Machine-learning estimates, not calculations

Q: What does ML-predicted r²SCAN+rVV10 give for orthorhombic BaPd (111) on top of tetragonal WB (001)?
A: The work of separation is 2.05 J/m².

Task: estimate the ML-predicted r²SCAN+rVV10 result for PbFCl-type NdSF (001) on top of A-Nd2O3 (0001).
Answer: work of separation 0.97 J/m²